Estimates, from a fitted model

# ML-estimated total thermal conductivity [W/m·K]
K3Bi2Br9 (P-3m1, trigonal): 0.331
Bi6CoTe2: 0.75
Cr0.8Pt0.2Ta2: 13.5
CrAs4: 3.90
KEu2H8Cu4N7: 3.36
C5H6S7Y: 2.18
H4KC4O4 (P2_1/c, monoclinic): 1.86
CdGa4S7: 1.97
Ba0.9Eu0.1Mg2Sb2: 2.93
Sb6SnSe10: 0.73
Cu4P10Sn: 3.86
NaLu(WO4)2: 2.85
C0.6N4Zr2.4: 5.7
Zn0.98Be0.02Se: 9.4
ZnSnP1.4As0.6: 3.67
Cs3BAs2: 0.86
Zr1.12Ir0.98Sb0.846As0.054: 7.0
Sc0.6Yb1.4Si2O7: 3.93
Sr(HO)2: 8.1
Ga2SiS5: 2.50
PrOSbSe2: 1.44
Sc1.89Yb0.11Si2O7: 7.4
Cu3Se3SO8: 1.33
VAg3S2.72Se1.28: 0.57
Hf3Sb4Ru3: 3.09
CsRb5Te3: 0.94
Sr3Hf2S7: 1.17
Bi2FeAlO6: 2.54
Yb3Ga5O12: 5.9
RbAg5O3: 0.89
MnTe3P: 3.39
CsDy0.16Tm0.84F4: 1.36